These calculated values have been blurred a little, so none is exact.

Within approximate r²SCAN, the unrelaxed work of adhesion for a film of largely disordered BaHf on amorphous Al₂O₃ (remark: a learned potential made the glass) comes to about 3.48 J m-2.
If approximate HSE is used for a nitrogen-on-oxygen substitution complexed with a titanium-on-zirconium substitution in baddeleyite (ZrO₂) (remark: N_O–Ti_Zr(+7) may not be converged; N_O–Ti_Zr(+5) may not be converged), the resulting trap depth Ec − Et (7+/5+) is 4.77 eV.
The approximate HSE data give the complex binding energy (neutral defects, > 0 is attractive) for a magnesium-on-titanium substitution complexed with interstitial hydrogen in rutile (TiO₂) (remark: sensitive to the host's soft mode) as about 2.70 eV.
Turning to indium replacing germanium or silicon at the interface of Si₀.₅Ge₀.₅ grown on (001)-oriented germanium (1.55×10¹⁴ per cm²) (remark: the alloy is an ordered stand-in), the approximate HSE impurity energy in bulk Si₀.₅Ge₀.₅ relative to bulk germanium amounts to 0.28 eV.
The predicted relative energy E_rel at the gallium site in the 4th atomic plane of GaAs (main interface site as reference) for Fe in place of Al or Ga at the interface of Al0.5Ga0.5As on GaAs(001) (1.56×10¹⁴ per cm²), using approximate r²SCAN, is 0.1 eV.
For a niobium-on-hafnium substitution complexed with a sulfur-on-oxygen substitution in baddeleyite-type HfO₂ (remark: a level of Nb_Hf–S_O may be missing), the complex binding energy (Nb_Hf¹⁻ + S_O⁰ ⇌ (Nb_Hf-S_O)¹⁻, > 0 is attractive) at the approximate r²SCAN level of theory is 0.5 eV.
[approximate HSE] The metastable trap depth Ec − Et (1+/0) for a germanium-on-aluminum substitution complexed with a silicon-on-aluminum substitution in corundum (Al₂O₃) is about 3.16 eV.
Method: approximate r²SCAN; property: trap level Et − Ev (1-/2-); structure: a titanium-on-aluminum substitution complexed with interstitial hydrogen in α-Al₂O₃ (R3̄c); value: 6.5 eV.
System: R-3c InF3(10-14) on P21/m HfSe3(10-1); functional: approximate r2SCAN+rVV10 with HSE06 band edges; barrier height for electrons going from HfSe₃ to InF₃: 0.00 eV.
Entry for cubic LaAlO₃(110) on Sr₂NBr(0001): approximate r2SCAN+rVV10 with HSE06 band edges barrier height for holes going from LaAlO₃ to Sr₂NBr = about -1.9 eV.
As for N on As's site next to S on As's site in zinc-blende GaAs (F-43m) (remark: the host may rearrange around N_As–S_As(-1)), the metastable trap level Et − Ev (0/1-) with approximate r²SCAN comes out at 1.07 eV.
Property: barrier height for electrons going from PbI₂ to MoS₂; system: the 2D heterostructure MoS₂/PbI₂; approximate r2SCAN+rVV10 with HSE06 band edges value: 0.28 eV.
